Machine-learning estimates, not calculations

{"formula": "monoclinic HfO₂", "sg": "P2₁/c, No. 14", "case": "complex formed by sulfur on the oxygen site and boron on the hafnium site", "xc": "ML-estimated DFT-HSE06", "E_b (B_{Hf}⁻ + S_{O}²⁺ ⇌ (B_{Hf}–S_{O})⁺, > 0 is attractive) [eV]": 3.08}